# Surrogate-model predictions for materials that may not exist (not calculations)

Calculations on interstitial oxygen in As$_{2}$O$_{2}$(TeO$_{4}$) in Ccce, #68 with ML-DFT-HSE06 (remark: further charges may be stable) yield a transition level below conduction band (+1/0) of 3.20 eV.
With ML-r2SCAN with HSE06 band edges, we obtain for F on S's site in Hg8GeS6 in Pna21 (remark: further charges may be stable) a transition level below conduction band (+1/0) of 0.02 eV.
With ML-DFT-HSE06, we obtain for magnesium replacing aluminum in Ba$_{2}$Al$_{2}$O$_{5}$ in Ima2, #46 (remark: further charges may be stable) a transition level below conduction band (+1/0) of 4.00 eV.
Calculations on sulfur replacing nitrogen in SrGeN$_{2}$ in P2$_{1}$/c, #14 with ML-r2SCAN with HSE06 band edges (remark: further charges may be stable) yield a transition level below conduction band (+1/0) of 0.81 eV.
Calculations on samarium replacing strontium in SrBi$_{2}$O$_{4}$ in C2/m, #12 with ML-r2SCAN+rVV10 with HSE06 band edges (remark: further charges may be stable; 4f levels left out) yield a transition level below conduction band (+1/0) of 0.04 eV.
With ML-DFT-HSE06, we obtain for magnesium replacing sodium in NaDySe$_{2}$ in R$\bar{3}$m, #166 (remark: further charges may be stable; 4f levels left out) a transition level below conduction band (+1/0) of 0.03 eV.
With ML-r2SCAN with HSE06 band edges, we obtain for zirconium replacing scandium in Sc$_{2}$S$_{3}$ (scandium(III) sulfide) in Fddd, #70 (remark: further charges may be stable) a transition level below conduction band (+1/0) of 0.01 eV.
Calculations on interstitial fluorine in Cd$_{2}$ZrF$_{8}$ in I$\bar{4}$2m, #121 with ML-DFT-HSE06 (remark: further charges may be stable) yield a transition level below conduction band (+1/0) of 5.87 eV.
Calculations on interstitial N in BaTiN2 in P4/nmm with ML-r2SCAN with HSE06 band edges (remark: further charges may be stable) yield a transition level below conduction band (+1/0) of 0.90 eV.
With ML-DFT-HSE06, we obtain for nickel replacing lanthanum in La$_{2}$O$_{3}$ (lanthanum oxide) in Pnma, #62 (remark: further charges may be stable) a transition level below conduction band (+1/0) of 3.38 eV.
With ML-DFT-HSE06, we obtain for interstitial hydrogen in CuMg$_{2}$AlSe$_{4}$ in I$\bar{4}$, #82 (remark: further charges may be stable) a transition level below conduction band (+1/0) of 1.61 eV.
Calculations on interstitial hydrogen in Sr$_{4}$Sb$_{2}$O$_{9}$ in P2$_{1}$/c, #14 with ML-DD-RSH-CAM (remark: further charges may be stable) yield a transition level below conduction band (+1/0) of 0.99 eV.
Calculations on interstitial hydrogen in SnGeO$_{4}$ in Cmmm, #65 with ML-DD-RSH-CAM (remark: further charges may be stable) yield a transition level below conduction band (+1/0) of 0.28 eV.
With ML-DFT-HSE06, we obtain for Te on P's site in Ge3P4 in P-43m (remark: further charges may be stable) a transition level below conduction band (+1/0) of 0.00 eV.
With ML-DD-RSH-CAM, we obtain for chromium replacing aluminum in CdAlSbS in R3m, #160 (remark: further charges may be stable) a transition level below conduction band (+1/0) of 1.01 eV.
With ML-DFT-HSE06, we obtain for promethium replacing lead in Pb$_{3}$GeO$_{5}$ in P2$_{1}$, #4 (remark: further charges may be stable; 4f levels left out) a transition level below conduction band (+1/0) of 0.13 eV.
Calculations on a missing nitrogen atom in Be$_{2}$Ge$_{5}$N$_{8}$ in P2$_{1}$/m, #11 with ML-r2SCAN with HSE06 band edges (remark: further charges may be stable) yield a transition level below conduction band (+1/0) of 1.37 eV.
Calculations on fluorine replacing sulfur in Rb$_{3}$CeP$_{2}$S$_{8}$ in P2$_{1}$, #4 with ML-DD-RSH-CAM (remark: further charges may be stable) yield a transition level below conduction band (+1/0) of 2.32 eV.
With ML-r2SCAN with HSE06 band edges, we obtain for interstitial lithium in zinc blende magnesium telluride (remark: further charges may be stable) a transition level below conduction band (+1/0) of 0.04 eV.
With ML-DD-RSH-CAM, we obtain for promethium replacing germanium in GeS$_{2}$ (germanium disulfide) in I$\bar{4}$2d, #122 (remark: further charges may be stable; 4f levels left out) a transition level below conduction band (+1/0) of 3.14 eV.
Calculations on aluminum replacing silicon in Ag$_{2}$ZnSiSe$_{2}$Te$_{2}$ in C2, #5 with ML-DFT-HSE06 (remark: further charges may be stable) yield a transition level below conduction band (+1/0) of 1.53 eV.
Calculations on Rh on Cd's site in MgCd2Se2S in Cmc21 with ML-DFT-HSE06 (remark: further charges may be stable) yield a transition level below conduction band (+1/0) of 1.69 eV.
With ML-DFT-HSE06, we obtain for aluminum replacing zinc in Zn$_{3}$Hg$_{3}$Se$_{4}$S$_{2}$ in Ccce, #68 (remark: further charges may be stable) a transition level below conduction band (+1/0) of 0.00 eV.
Calculations on interstitial H in FeAsSe in P21/c with ML-r2SCAN with HSE06 band edges (remark: further charges may be stable) yield a transition level below conduction band (+1/0) of 0.35 eV.